| compound | space group | system | method | remark | result |
|---|---|---|---|---|---|
| SrHg(111) deposited on Te2SO7(110) | - | - | ML-r²SCAN+rVV10 | this method failed a lab check | work of separation 2.6 J/m² |
| a-In0.41Al0.32Zn0.27O1.36 | - | - | ML-r²SCAN+rVV10 | a learned potential made the glass | formation energy -2.2 eV/atom |
| TiSnO4 | Cmmm | interstitial Li | an ML model of the study of a defect (r²SCAN, against HSE06's band edges) | further charges may be stable | defect's formation energy in mid-gap, under the growth that favours it -0.5 eV |
| cadmium telluride (CdTe) | F-43m | Sb-on-Te substitution (Sb(Te)), Δμ at the growth limit of lowest defect ΔH_f | ML-r²SCAN+rVV10 with HSE06 band edges | further charges may be stable | formation energy with Fermi level in mid gap 0.6 eV |
| In2SbTe(10-14) surface | R-3m | - | ML-r²SCAN+rVV10 | - | work function 4.4 eV |
| Hf2Ni/Si(100) Schottky junction | - | - | ML-r²SCAN with HSE06 band edges | this method failed a lab check | electron barrier 0.3 eV |
| VIr3/CdS(0001) Schottky junction | - | - | ML-r²SCAN with HSE06 band edges | this method failed a lab check | electron barrier 0.0 eV |
| V3Ge/c-BN(001) Schottky junction | - | - | ML-r²SCAN | - | interface energy 3.4 J/m² |